SrSO3 in bilayer form by ML-r2SCAN+rVV10 (remark: this method failed a lab check) → separation energy per unit area 0.317 J m⁻²
TaRuTe4 in bilayer form by ML-r2SCAN+rVV10 (remark: this method failed a lab check) → separation energy per unit area 0.365 J m⁻²
bilayer CrAgAs2Te6 by ML-r2SCAN+rVV10 (remark: this method failed a lab check) → separation energy per unit area 0.349 J m⁻²
AsI3 in bilayer form by ML-r2SCAN+rVV10 (remark: this method failed a lab check) → separation energy per unit area 0.209 J m⁻²
Cl2IS2 in bilayer form by ML-r2SCAN+rVV10 (remark: this method failed a lab check) → separation energy per unit area 0.225 J m⁻²
La2GeI2 in bilayer form by ML-r2SCAN+rVV10 (remark: this method failed a lab check) → separation energy per unit area 0.197 J m⁻²
MgAl2Te4 in bilayer form by ML-r2SCAN+rVV10 (remark: this method failed a lab check) → separation energy per unit area 0.226 J m⁻²
ZrTeSe in bilayer form by ML-r2SCAN+rVV10 (remark: this method failed a lab check) → separation energy per unit area 0.295 J m⁻²
InGeSe in bilayer form by ML-r2SCAN+rVV10 (remark: this method failed a lab check) → separation energy per unit area 0.252 J m⁻²
bilayer SiTe2S6 by ML-r2SCAN+rVV10 (remark: this method failed a lab check) → separation energy per unit area 0.268 J m⁻²
bilayer RbF(H2O)2 by ML-r2SCAN+rVV10 (remark: this method failed a lab check) → separation energy per unit area 0.551 J m⁻²
TaOTe2 in bilayer form by ML-r2SCAN+rVV10 (remark: this method failed a lab check) → separation energy per unit area 0.346 J m⁻²
NbRuTe4 in bilayer form by ML-r2SCAN+rVV10 (remark: this method failed a lab check) → separation energy per unit area 0.372 J m⁻²
bilayer BiBr3 by ML-r2SCAN+rVV10 (remark: this method failed a lab check) → separation energy per unit area 0.179 J m⁻²
AcTe2Se in bilayer form by ML-r2SCAN+rVV10 (remark: this method failed a lab check) → separation energy per unit area 0.361 J m⁻²
bilayer ThTe2I2 by ML-r2SCAN+rVV10 (remark: this method failed a lab check) → separation energy per unit area 0.214 J m⁻²
LiAuI4 in bilayer form by ML-r2SCAN+rVV10 (remark: this method failed a lab check) → separation energy per unit area 0.247 J m⁻²
TaIrTe4 in bilayer form by ML-r2SCAN+rVV10 (remark: this method failed a lab check) → separation energy per unit area 0.353 J m⁻²
CrAgP2S6 in bilayer form by ML-r2SCAN+rVV10 (remark: this method failed a lab check) → separation energy per unit area 0.252 J m⁻²
LaTe2S in bilayer form by ML-r2SCAN+rVV10 (remark: this method failed a lab check) → separation energy per unit area 0.381 J m⁻²
bilayer ZrSiTe4 by ML-r2SCAN+rVV10 (remark: this method failed a lab check) → separation energy per unit area 0.338 J m⁻²
bilayer Ge(OH)2 by ML-r2SCAN+rVV10 (remark: this method failed a lab check) → separation energy per unit area 0.476 J m⁻²
NiIn2Te4 in bilayer form by ML-r2SCAN+rVV10 (remark: this method failed a lab check) → separation energy per unit area 0.288 J m⁻²
MnC4N2H4Cl2 in bilayer form by ML-r2SCAN+rVV10 (remark: this method failed a lab check) → separation energy per unit area 0.290 J m⁻²